# Approximate values from a learned model (not simulated directly)

## SrNb2O6 (P312)
ML-r²SCAN results
electron effective mass: 4.0 electron masses

## TiZr2O6 (P2/c, #13)
ML-r²SCAN results
electron effective mass: 5.1 electron masses

## GaCsBr3 (P2_1/c, #14)
ML-r²SCAN+rVV10 results
electron effective mass: 1.95 electron masses

## Mo2GdRbO8 (Pbcn, #60)
ML-r²SCAN results
electron effective mass: 3.6 electron masses

## CoY6Br10 (P-1, #2)
ML-r²SCAN+rVV10 results
electron effective mass: 13.7 electron masses

## CdSiO3 (Pnma, #62)
ML-r²SCAN results
electron effective mass: 0.34 electron masses

## TaIrZnO6 (P4_2nm, #102)
ML-r²SCAN results
electron effective mass: 5.1 electron masses

## YBO2Se (Cmc21)
ML-r²SCAN results
electron effective mass: 1.10 electron masses

## AgGdSrS3 (Cmcm, #63)
ML-r²SCAN+rVV10 results
electron effective mass: 1.03 electron masses

## Mn7Ti5O16 (P21/c)
ML-r²SCAN+U results
electron effective mass: 5.2 electron masses

## Ge9Te2WO18 (Aem2, #39)
ML-r²SCAN+rVV10 results
electron effective mass: 1.89 electron masses

## In3TeF7 (P3m1)
ML-r²SCAN+rVV10 results
electron effective mass: 0.48 electron masses

## GaGeS3 (C2/m, #12)
ML-r²SCAN+rVV10 results
electron effective mass: 0.46 electron masses

## Cu5NaAs2S8 (Pm, #6)
ML-r²SCAN results
electron effective mass: 0.45 electron masses

## ZrS2I2 (P-1)
ML-r²SCAN+rVV10 results
electron effective mass: 3.2 electron masses

## Bi2S5 (P1)
ML-r²SCAN+rVV10 results
electron effective mass: 0.54 electron masses

## SrRaCl4 (R-3m, #166)
ML-r²SCAN+rVV10 results
electron effective mass: 0.47 electron masses

## Dy2GeSe3S2 (Fddd, #70)
ML-r²SCAN results
electron effective mass: 0.56 electron masses

## Li4HfGeO6 (C2)
ML-r²SCAN results
electron effective mass: 0.64 electron masses

## SnCu10Ge2O12 (P1, #1)
ML-r²SCAN results
electron effective mass: 0.99 electron masses

## C10H18N8S2 (C2/c, #15)
ML-r²SCAN+rVV10 results
electron effective mass: 4.7 electron masses

## Li3PaTe4 (P2/c)
ML-r²SCAN+rVV10 results
electron effective mass: 16.0 electron masses

## Zn2TmSbO6 (R-3, #148)
ML-r²SCAN results
electron effective mass: 0.34 electron masses

## OsKO3 (R-3, #148)
ML-r²SCAN results
electron effective mass: 8.8 electron masses